Surrogate-model predictions

Crystal  Functional  Remark  Work of separation [J/m²]
P42/mnm SnO2(100)/P-3m1 ZrS2(0001) interface  ML-predicted r2SCAN+rVV10  -  0.28
C2/m AlNbO4(110)/I4/mcm Ba3SiO5(112) interface  ML-predicted r2SCAN+rVV10  -  1.06
I4/mmm MoSi2(001)/P63/mmc Cd(10-11) interface  ML-predicted r2SCAN+rVV10  -  1.63
Fm-3m Ag(110) on I4/mcm Co2B(101)  ML-predicted r2SCAN+rVV10  -  2.52
Fm-3m Al(100)/Cmcm SrSn(010) interface  ML-predicted r2SCAN+rVV10  -  0.95
Pnma PtGe(001)/I-42m Cu2ZnSiTe4(001) interface  ML-predicted r2SCAN+rVV10  this method failed a lab check: work of separation  1
I41/amd BaCu2O2(101)/Fm-3m NiO(100) interface  ML-predicted r2SCAN+rVV10  -  0.87
Fm-3m ZrC(100)/Pm-3n V3Sn(100) interface  ML-predicted r2SCAN+rVV10  -  3.51
R-3m Bi(0001) on P-3m1 NiTe2(0001)  ML-predicted r2SCAN+rVV10  -  0.43
P-6m2 MoP(10-11)/Pbcn Rh2S3(010) interface  ML-predicted r2SCAN+rVV10  this method failed a lab check: work of separation  2.3
I4/mmm NbGa3(101)/Pnma BaCl2(001) interface  ML-predicted r2SCAN+rVV10  this method failed a lab check: work of separation  0.54
P63/mmc Tc(10-11)/Fm-3m YSe(100) interface  ML-predicted r2SCAN+rVV10  -  2.27
I4/m Ti5Se4(110)/Pnma TiSi(001) interface  ML-predicted r2SCAN+rVV10  -  1.82
Fm-3m Cu(111)/Pm-3m Fe4N(110) interface  ML-predicted r2SCAN+rVV10  -  3.19
P213 CoSi(100)/Fd-3m MgCu2(100) interface  ML-predicted r2SCAN+rVV10  -  2.72
La(111)/Ta-terminated TaN(10−11) (tungsten carbide structure) interface  ML-predicted r2SCAN+rVV10  this method has passed no lab check, and failed one on pairs that react  2.95
P63/mmc Ta2GaC(0001)/Pnma SrRuO3(010) interface  ML-predicted r2SCAN+rVV10  -  4.91
Fm-3m Pt(100)/P21/m HfSe3(001) interface  ML-predicted r2SCAN+rVV10  this method failed a lab check: work of separation  1.73
P63/mmc MnAs(10-10)/Cmcm CrB(021) interface  ML-predicted r2SCAN+rVV10  -  3.14
Pnma CoB(001) on P63/mmc C(0001)  ML-predicted r2SCAN+rVV10  -  0.45
Fm-3m InTe(111) on P63/mmc WB2(0001)  ML-predicted r2SCAN+rVV10  -  2.42
Fm-3m PbSe(100)/Pm-3m CsBr(110) interface  ML-predicted r2SCAN+rVV10  -  0.27
I-4 Ti3Ge(110)/Fm-3m Pd(110) interface  ML-predicted r2SCAN+rVV10  -  4.37
Fd-3m HfMo2(111)/Pnma LaCrO3(110) interface  ML-predicted r2SCAN+rVV10  this method failed a lab check: work of separation  3.22